Zn11NiTb [C2/m] by ML-vdW-DF3-opt2 -> E_form -0.2 eV/atom
AgAlO2 [R-3m] by ML-HSE -> predicted band gap 2.8 eV
V4MnO12 [P-3m1] by ML-r²SCAN+rVV10 -> bulk elastic modulus 49 GPa
GaTlP2 [P-4m2], (112) slab by ML-r²SCAN -> E_vac − E_VBM 5.2 eV
MgOHF [P2_1] by ML-r²SCAN (remark: without LO-TO splitting) -> highest phonon wavenumber at q = 0 (without LO–TO splitting) 3570 1/cm
Cu2GeS3(010) with a Na(110) overlayer by ML-r²SCAN+rVV10 (remark: this method failed a lab check) -> work of separation 1.3 J m-2
GaIn2BiTe6 [P2_1/m], antisite gallium on the indium sublattice by ML-r²SCAN+rVV10 with HSE06 band edges (remark: further charges may be stable) -> acceptor ionization energy (0/-) 1.3 eV
Hf4YN6 [Cmcm], (001) slab by ML-r²SCAN -> surface energy σ 1.8 J m-2
AcZnPd [C2/m] by ML-r²SCAN+rVV10 -> E_form -0.7 eV/atom
CaPb on an Al2O3 substrate, with 4.5 interfacial O atoms per nm² by ML-r²SCAN (remark: a learned potential made the glass) -> unrelaxed Wad 2.6 J m-2
AlCuOS [I2_12_12_1] by ML-HSEsol (remark: without LO-TO splitting) -> highest phonon wavenumber at q = 0 (without LO–TO splitting) 720 1/cm
largely disordered Y3Tl on a HfO2 substrate by ML-r²SCAN (remark: a learned potential made the glass) -> unrelaxed Wad 4.0 J m-2
C6Ge12MgO14As2 [P-1] by ML-r²SCAN and r²SCAN+rVV10 -> high-frequency dielectric constant ε∞ 4.4
ZnMnSc3Si2 [P4/nmm] by ML-r²SCAN -> predicted band gap 0.0 eV
Sb3Se2La2 [C2/m], (10-1) surface by ML-r²SCAN+rVV10 -> surface energy σ 0.6 J m-2
non-crystalline Si–Al–O–N (28.4 at.% Si, 8 at.% Al, 53.5 at.% O and 10.2 at.% N) by ML-r²SCAN+rVV10 (remark: a learned potential made the glass) -> ΔEf -2.6 eV/atom
Li3SrCrN3 [R-3] by ML-r²SCAN -> effective mass of electrons 4 m_e
crystalline MoVIn2 on amorphous ZrO2 by ML-r²SCAN (remark: a learned potential made the glass) -> unrelaxed Wad 1.3 J m-2
InPtCu [P-62m], In/Pt site exchange, charge: 0 by ML-r²SCAN -> ΔE for site exchange of a nearby atom pair 1.1 eV
V2AlC/ZnS(110) by ML-r²SCAN -> interface energy 0.4 J m-2
SbAs7S6 [Pm], (110) slab by an ML model of the study of adsorption in HSE06 (starting from r²SCAN's structures) -> ΔE_ads(CO) at the HSE06 level -0.1 eV
Cu(100)/ZrCoBi(110) by ML-r²SCAN+rVV10 with HSE06 band edges (remark: this method failed a lab check) -> electron Schottky barrier 0.5 eV
non-crystalline B17.8Y14.9Mg4.8Ti2.8O59.6 by ML-r²SCAN (remark: a learned potential made the glass) -> total dielectric constant (electronic + ionic) 12
Dy18CSe19S2 [I-4] by ML-HSE (remark: 4f levels left out) -> predicted band gap 0.0 eV
UNa2RbBr6 [P2_1] by ML-r²SCAN+rVV10 -> hole mass 44 m_e
Zn3Ca2BaTe2O12 [I4_1/acd] by ML-r²SCANh (remark: without LO-TO splitting) -> highest phonon wavenumber at q = 0 (without LO–TO splitting) 766 1/cm
Au(110)/trigonal GeO2(10-11) by ML-r²SCAN+rVV10 with HSE06 band edges (remark: this method failed a lab check) -> electron Schottky barrier 2.0 eV
W, dilute limit of Ti doping by ML-r²SCAN -> solution energy relative to the elemental solute -0.7 eV
amorphous Hf46Sc24Si23Au7 oxynitride with 50% N by ML-r²SCAN (remark: a learned potential made the glass) -> total dielectric constant (electronic + ionic) 20
AlBa2Ge2O7Cl [P4bm] by ML-HSE -> predicted band gap 5.5 eV
Tm2Ti2InFe3Sn [Pmmm] by ML-r²SCAN -> bulk elastic modulus 90 GPa
ScAuN2 [R-3m] by ML-r²SCAN -> effective mass of electrons 0.4 m_e